crystal, space group, functional, photon energy hν at the 10 per micron onset of direct absorption [eV]
CeS6Sb2Tl2, C2/m, ML-r2SCAN+rVV10 shifted to the HSE06 gap, 2.02